Estimated by a model fitted to DFT

When a hexagonal Os(10-10)/orthorhombic Bi<sub>2</sub>TeO<sub>5</sub>(100) stack is calculated with ML-estimated r2SCAN+rVV10 (remark: this method failed a lab check: work of separation), the work of separation is 1.37 J/m².
When a tetragonal CuAl<sub>2</sub>(110)/orthorhombic ScSi(010) stack is calculated with ML-estimated r2SCAN+rVV10, the work of separation is 2.54 J/m².
When a tetragonal TiSb<sub>2</sub>(101)/tetragonal PdHg(111) stack is calculated with ML-estimated r2SCAN+rVV10, the work of separation is 2.05 J/m².
We ran ML-estimated r2SCAN+rVV10 on an orthorhombic Cs<sub>2</sub>S(100)/orthorhombic MgSiN<sub>2</sub>(010) stack and found that its work of separation is 0.55 J/m².
When Pm-3m Ti3InN(110) on P4/mmm FePt(101) is calculated with ML-estimated r2SCAN+rVV10, the work of separation is 4.11 J/m².
When a rhombohedral CuCrO<sub>2</sub>(1-102)/tetragonal SnO<sub>2</sub>(101) stack is calculated with ML-estimated r2SCAN+rVV10, the work of separation is 1.39 J/m².
When an orthorhombic Ti<sub>3</sub>B<sub>4</sub>(001)/cubic Xe(110) stack is calculated with ML-estimated r2SCAN+rVV10 (remark: this method failed a lab check: work of separation), the work of separation is 0.22 J/m².
When a cubic LuMg(100)/cubic InAs(100) stack is calculated with ML-estimated r2SCAN+rVV10 (remark: this method failed a lab check: work of separation), the work of separation is 3.04 J/m².